# Predictions of a model fitted to DFT

Na2SiO3 (space group Cmce) by ML-r2SCAN → E_form -2.6 eV atom⁻¹
SrLa3Te4 (space group R-3m), (10-11) surface by ML-PBEsol → E_vac − E_F 2.8 eV
Mo4SiB4 (100) (space group P-4m2) by ML-RPBE → E_ads(O) from RPBE -1.0 eV
Mg-terminated KMgF3(001) covered by Ta(110) by ML-r2SCAN+rVV10 with HSE06 band edges → φ_Bn 3.5 eV